At the ML-r2SCAN+rVV10 level, amorphous Ge42Te17Si20S21 (remark: a learned potential made the glass) shows a Young's modulus of 45.8 GPa.
According to ML-r2SCAN+rVV10, non-crystalline S0.6Se0.36Lu0.04 (remark: a learned potential made the glass) has a Young's modulus of 11.3 GPa.
According to ML-r2SCAN+rVV10, non-crystalline silicon yttrium lanthanum oxynitride (Si0.79Y0.14La0.07O0.437N0.972) (remark: a learned potential made the glass) has a Young's modulus of 164 GPa.
According to ML-r2SCAN+rVV10, non-crystalline Ge0.58Ti0.27Si0.15Ox (remark: a learned potential made the glass) has a Young's modulus of 54 GPa.
According to ML-r2SCAN+rVV10, amorphous Ge27Ga17Te16Sn40 (remark: a learned potential made the glass) has a Young's modulus of 50.3 GPa.
According to ML-r2SCAN+rVV10, non-crystalline Se0.57Zn0.43 (remark: a learned potential made the glass) has a Young's modulus of 36.4 GPa.
At the ML-r2SCAN+rVV10 level, non-crystalline S0.56As0.44 (remark: a learned potential made the glass) shows a Young's modulus of 14.9 GPa.
At the ML-r2SCAN+rVV10 level, non-crystalline Sr0.3Ta0.28Hf0.25Nb0.17O1.93 (remark: a learned potential made the glass) shows a Young's modulus of 82 GPa.
At the ML-r2SCAN+rVV10 level, non-crystalline Si0.46La0.34B0.2O1.73 (remark: a learned potential made the glass) shows a Young's modulus of 66 GPa.
According to ML-r2SCAN+rVV10, non-crystalline Mg0.59Si0.29La0.12O1.35 (remark: a learned potential made the glass) has a Young's modulus of 104 GPa.
At the ML-r2SCAN+rVV10 level, amorphous In68Zn20Ga12 oxide (remark: a learned potential made the glass) shows a Young's modulus of 107 GPa.
At the ML-r2SCAN meta-GGA level, a-Mo0.78B0.11W0.11 (remark: a learned potential made the glass; the modulus is about 15% above a fully relaxed glass's) shows a Young's modulus of 193 GPa.
At the ML-r2SCAN+rVV10 level, non-crystalline Sb0.69Ga0.21Ge0.1 (remark: a learned potential made the glass) shows a Young's modulus of 41.9 GPa.
According to ML-r2SCAN+rVV10, amorphous Fe87Si9Sc4 oxide (remark: a learned potential made the glass) has a Young's modulus of 98 GPa.
According to ML-r2SCAN+rVV10, non-crystalline Se0.8Ge0.16In0.04 (remark: a learned potential made the glass) has a Young's modulus of 14.0 GPa.
According to ML-r2SCAN+rVV10, amorphous La37Zr34Ni16Al13 oxide (remark: a learned potential made the glass) has a Young's modulus of 104 GPa.